Compound & Space group & Case & Method & Remark & Result \\
\hline
Ag$_2$MgSiS$_4$ & Pc, monoclinic & antisite sulfur on the magnesium sublattice, in the growth regime where the defect forms most readily & ML-r2SCAN+rVV10 with HSE06 band edges & further charges may be stable & E$_{form}$ (E$_F$ at midgap) 1.33 eV \\
YSb3S6 & Cm & P on S's site, in the growth that favours it most & ML-r2SCAN+rVV10 with HSE06 band edges & further charges may be stable & E$_{form}$ (E$_F$ at midgap) 0.97 eV \\
LiCu2Cd4Ga3Se10 & C2 & Ca on Cd's site & an ML model of the study of a defect (r2SCAN, against HSE06's band edges) & further charges may be stable & defect formation energy at mid-gap under the most favorable growth conditions 0.80 eV \\
AuHg$_2$KSe$_4$ & Cm, monoclinic & potassium monovacancy, in the growth regime where the defect forms most readily & ML-r2SCAN+rVV10 with HSE06 band edges & further charges may be stable & E$_{form}$ (E$_F$ at midgap) 0.72 eV \\